Rough figures, taken from calculations and perturbed at random

Y2O3 (Ia-3), Si interstitial [+4], bixbyite / approximate r2SCAN / migration barrier (in all three dimensions) 3.21 eV